# A fitted model's guesses (not calculations)

Calculations on a neutral vacancy on the Pt sublattice in ordered Sr₀.₅Ca₁.₅MgZn₄Pt₃ (space group P4̄m2) (in the platinum-rich limit) with ML-DFT-r2SCAN yield a formation energy without structural relaxation of 2.18 eV.
With ML-r2SCAN+rVV10, we obtain for a neutral vacancy on the Sr sublattice in Bi₈Ni₃Sr₄ (space group P4̄m2) (in the strontium-rich limit) a formation energy without structural relaxation of 3.41 eV.
With ML-DFT-r2SCAN, we obtain for a neutral Sc vacancy in Sc4NO3Cl3 (space group P63mc) (Sc-rich) a formation energy without structural relaxation of 13.6 eV.
With ML-r2SCAN+U, we obtain for a neutral Ni vacancy in WNiO3 (space group Pnma) (Ni-rich) a formation energy without structural relaxation of 1.24 eV.